Source of all values: a machine-learned model estimating the named method's output, not calculations or measurements. Some random noise has been added.

The value we adopt for the estimated HSE06 hybrid DFT binding energy (neutral defects, positive = bound) of Ru on Ge's site next to interstitial Zn in diamond-cubic Ge (Fd-3m) is 1.83 eV.
We report the estimated HSE06 hybrid DFT binding energy of the complex (energy released on pairing) for neutral pair from neutral constituents for the Ru–Cu complex (Ruᵢ–Cuᵢ) in zinc blende SiGe (F-43m, no. 216, ordered arrangement of the alloy atoms) as 0.5 eV.
Here the complex binding energy (neutral pair from neutral constituents, energy released on pairing) for the As-Al pair (As_Si–Al_i) in zinc-blende SiGe (F-43m, an ordered alloy) is given by estimated HSE06 hybrid DFT as 0.31 eV.
In estimated HSE06 hybrid DFT, the total cluster binding energy associated with the vacancy-centred S2Si2V cluster in diamond-cubic Ge (Fd-3m) (remark: all defects neutral) is 4.19 eV.
Turning to a vacancy whose nearest neighbours include two Ge in diamond cubic Si (Fd-3m) with the Li interstitial attached, the estimated HSE06 hybrid DFT incremental binding energy (separate cluster and interstitial minus the combined complex, all neutral) amounts to 2.04 eV.
We report the estimated HSE06 hybrid DFT association energy (neutral defects, > 0 is attractive) for Sn on Si's site next to interstitial Pd in diamond cubic Si (Fd-3m) as 0.54 eV.
For a system consisting of Al on Ge's site next to interstitial Ta in diamond-cubic Ge (Fd-3m), the estimated HSE06 hybrid DFT association energy (energy cost of separating the pair) for neutral pair from neutral constituents is 1.37 eV.
Going by estimated HSE06 hybrid DFT, the attachment energy (one extra neutral interstitial joining a neutral cluster, positive if bound) for a dopant-vacancy complex of composition Te2V in Si-I after capturing the Cr_i defect should be 1.4 eV.
For a single Zr interstitial bound to the vacancy-dopant cluster Si2V in diamond-cubic Ge (Fd-3m) (remark: all defects neutral), estimated HSE06 hybrid DFT gives the incremental interstitial binding energy as 3.5 eV.
The estimated HSE06 hybrid DFT result for the binding energy Eb (positive = bound) for neutral pair from neutral constituents of a defect pair of interstitial S and a Ta substitutional in α-germanium is 1.7 eV.
This section concerns the Mo interstitial trapped by the dopant-decorated vacancy Zn3V in diamond cubic Si (Fd-3m), whose interstitial binding energy (relative to the existing neutral cluster and a distant neutral interstitial, positive if bound) in estimated HSE06 hybrid DFT is 2.5 eV.
Estimated HSE06 hybrid DFT puts the pairing energy for neutral defects (isolated defects minus complex) for Ca on Ge's site next to W on Ge's site in diamond-cubic Ge (Fd-3m) at 2.0 eV.
If estimated HSE06 hybrid DFT is used for a vacancy with three Al and one S on neighbouring lattice sites in diamond-cubic Ge (Fd-3m) (remark: all defects neutral), the resulting cumulative binding energy is 3.79 eV.
What does estimated HSE06 hybrid DFT give for the binding energy (energy cost of separating the pair) for neutral defects of Ag at an interstitial site neighboring Mg on the Si site in zincblende GeSi (alloy with ordered site occupancy)? 1.7 eV.
The value we adopt for the estimated HSE06 hybrid DFT association energy for neutral defects (energy cost of separating the pair) of the ($\mathrm{Ag_{Ge}}$ + $\mathrm{Al_{i}}$) complex in zinc-blende SiGe (an ordered alloy) is about 3.1 eV.
The short answer is that the estimated HSE06 hybrid DFT binding energy (positive if they attract) (between neutral defects) for the S(Ge)–Cr(Ge) pair in Ge is about 2.21 eV.
Using estimated HSE06 hybrid DFT, we find that the binding energy (positive if they attract) (between neutral defects) for a substitutional Ba impurity at the Ge site complexed with a substitutional Na impurity at the Ge site in zinc-blende Si0.5Ge0.5 (F-43m, modeled as an ordered alloy) is 2.6 eV.
If you need the pair binding energy (neutral defects, positive = bound) for the As-Mg pair (As_Ge–Mg_Si) in zinc blende Si0.5Ge0.5 (No. 216, ordered mixed crystal), estimated HSE06 hybrid DFT gives 1.7 eV.
